A fitted model's guesses for known or invented materials (not simulated directly).

| crystal | space group | method | bulk over shear modulus |
|---|---|---|---|
| AlCo$_{2}$Ce$_{2}$ | P4/mmm, No. 123 | ML-r²SCAN | 3.0 |
| Tl$_{5}$La$_{20}$Te$_{3}$P$_{2}$S$_{10}$ | I-4m2, No. 119 | ML-r²SCAN | 1.8 |
| BeCa$_{3}$Sb$_{2}$Se$_{2}$O$_{4}$ | Cmmm, No. 65 | ML-r2SCAN+rVV10 | 2.1 |
| PdSe$_{3}$S$_{6}$ | R-3, No. 148 | ML-r²SCAN | 2.1 |
| AgSr$_{2}$F$_{6}$ | P-1, No. 2 | ML-r²SCAN | 2.3 |
| Ca2Mg28Ga5Ni2 | P2/c | ML-r²SCAN | 1.7 |
| MgC$_{2}$Si$_{9}$ | I4$_{1}$/amd, No. 141 | ML-r²SCAN | 1.4 |
| Li2AuGa | F-43m | ML-r²SCAN | 2.4 |
| PbNi$_{2}$Sc$_{2}$ | Cmmm, No. 65 | ML-r²SCAN | 2.9 |
| InUTbNa$_{2}$F$_{12}$ | P-1, No. 2 | ML-r²SCAN | 2.3 |
| Sr6Al3Ni4Rh2 | Cmm2 | ML-r²SCAN | 2.1 |
| Bi$_{2}$Mg$_{3}$Ge$_{3}$ | P-31m, No. 162 | ML-r²SCAN | 3.0 |
| InAu$_{2}$Mg | Pm, No. 6 | ML-r²SCAN | 3.9 |
| Ca5SnSi2O8I4 | P1 | ML-r²SCAN | 2.0 |
| Rh$_{3}$Ag$_{3}$In$_{6}$ScMg$_{4}$ | P-1, No. 2 | ML-r²SCAN | 2.4 |
| Ag$_{2}$PtIrBa$_{6}$ | I4, No. 79 | ML-r²SCAN | 2.4 |
| Mg$_{5}$P$_{6}$WO$_{24}$ | R3, No. 146 | ML-r2SCAN+U | 1.8 |
| AgNi$_{2}$La$_{5}$ | I4/mcm, No. 140 | ML-r²SCAN | 4.9 |
| Ni$_{4}$Cu$_{2}$Er$_{9}$Ge$_{12}$ | C2/m, No. 12 | ML-r²SCAN | 1.7 |
| Pt$_{4}$RhY$_{2}$B$_{4}$ | Fmmm, No. 69 | ML-r²SCAN | 2.8 |
| Nb$_{48}$Si$_{15}$As | P1, No. 1 | ML-r²SCAN | 2.4 |
| Al$_{4}$Y$_{2}$Pr | Immm, No. 71 | ML-r²SCAN | 1.4 |
| Au$_{6}$NiCu$_{2}$Mg$_{12}$ | R-3m, No. 166 | ML-r²SCAN | 2.4 |
| AlAg$_{3}$As$_{2}$ | Ibam, No. 72 | ML-r²SCAN | 4.1 |